Output of a DFT surrogate for possibly hypothetical materials (not first-principles results)

With ML-r²SCAN+rVV10, we obtain for a Co(0001) contact to SnSe$_{2}$ monolayer an unrelaxed interfacial cleavage energy of 3.30 J/m^2. Calculations on a TiN(100) contact to α-In$_{2}$Se$_{3}$ monolayer (tetrahedral In down) with ML-r²SCAN+rVV10 yield an unrelaxed interfacial cleavage energy of 0.57 J/m^2. With ML-r²SCAN+rVV10, we obtain for a TaSe$_{2}$ contact to PtS$_{2}$ monolayer an unrelaxed interfacial cleavage energy of 0.30 J/m^2. With ML-r²SCAN+rVV10, we obtain for an Au(100) contact to WSSe monolayer (Se side down) an unrelaxed interfacial cleavage energy of 0.67 J/m^2.